Estimates, from a fitted model

TiSO3 (room temperature) — ML-estimated highest phonon frequency: 1064 cm⁻¹
ErAsS4 (room temperature) — ML-estimated highest phonon frequency: 358 cm⁻¹
Rb2NiC2 (room temperature) — ML-estimated highest phonon frequency: 1886 cm⁻¹